the LiSrVF6 (10-10) surface (P-31c) was studied in ML-r²SCAN, where its γ_surf equals 0.57 J m⁻².
ErAs/Ga2AsP (110) was studied in ML-r²SCAN, where its specific interface energy γi equals 0.84 J m⁻².
Ho5Ti4CoSbF2 (P-62m) was studied in ML-r²SCAN, where its formation enthalpy equals -1.05 eV atom⁻¹.
the filled beta-Mn-type Mo3Ni2N (310) surface was studied in ML-r²SCAN, where its work function Φ equals 4.22 eV.
Within ML-r²SCAN, a neutral N vacancy in ScAl7N8 (Pm) (N-rich chemical potentials) is found to have a defect formation enthalpy ΔHf of 5.36 eV.
Within ML-r²SCAN with HSE06 band edges, an Ir substitutional on Li in LiBa2ReN4 (P2_1/m) (at the defect's most favorable μ limit) (remark: further charges may be stable) is found to have a ΔHf (EF = E_VBM + Eg/2) of 1.63 eV.
Within an ML model of the study of adsorption in HSE06+D4 (starting from r²SCAN's structures), the BaAg2SnGe (112) surface (I4mm) is found to have a HSE06-D4 Ead of H of -0.22 eV.
Within ML-r²SCAN+rVV10, KV2InPtO8 (C2/m) is found to have a hole effective mass of 3.21 m_0.